non-crystalline boron silicon calcium oxide (B$_{0.56}$Si$_{0.37}$Ca$_{0.07}$O$_{1.65}$) was studied in ML-r2SCAN+rVV10 (remark: a learned potential made the glass), where its density equals 2.11 g/cm³.
non-crystalline Hf-doped TeO$_{2}$ (17 cation % Hf) was studied in ML-r2SCAN+rVV10 (remark: a learned potential made the glass), where its density equals 5.99 g/cm³.
Within ML-r2SCAN+rVV10, amorphous Ta87La13 oxide (remark: a learned potential made the glass) is found to have a density of 7.44 g/cm³.
Within ML-r2SCAN+rVV10, non-crystalline germanium zinc silicon oxide (Ge$_{0.38}$Zn$_{0.37}$Si$_{0.25}$O$_{1.63}$) (remark: a learned potential made the glass) is found to have a density of 4.03 g/cm³.